{"formula": "Ba₅MnSe₆ (barium manganese selenide)", "sg": "C2/m", "case": "at a temperature of 300 K", "xc": "ML-r2SCAN+rVV10", "isotopically pure lattice thermal conductivity [W m⁻¹ K⁻¹]": 1.30}
{"formula": "C₆H₄SiO₂Br", "sg": "C2/c", "xc": "ML-r2SCAN+rVV10", "hole eff. mass [m_0]": 4.6}
{"formula": "BaSn₂S₃ (barium tin sulfide)", "sg": "C2/c", "xc": "ML-HSE06+D3", "E_form [eV per atom]": -1.07}
{"formula": "C₁₂H₁₅NOS", "sg": "P1̄", "xc": "ML-r2SCAN meta-GGA", "me* [m_0]": 5.4}
{"formula": "RaCu₂O₂ (radium copper oxide)", "sg": "C2/m", "case": "(311̄) slab", "xc": "ML-r2SCAN meta-GGA", "E_surf [J m-2]": 0.49}
{"formula": "amorphous Y–Hf–O (32.6 at.% Y, 6.2 at.% Hf and 61.2 at.% O)", "xc": "ML-r2SCAN+rVV10", "remark": "a learned potential made the glass", "ΔEf [eV per atom]": -3.77}
{"formula": "a-Y₀.₅Be₀.₅O₁.₀₇N₀.₁₂ in contact with GaN", "xc": "ML-r2SCAN with hybrid band edges", "remark": "a learned potential made the glass; this method failed a lab check", "conduction band discontinuity (Y₀.₅Be₀.₅O₁.₀₇N₀.₁₂ relative to GaN) [eV]": 1.71}
{"formula": "intermetallic VFe₅Ga₂(101̄4) surface", "sg": "R3̄m", "xc": "ML-r2SCAN meta-GGA", "workfunction [eV]": 4.05}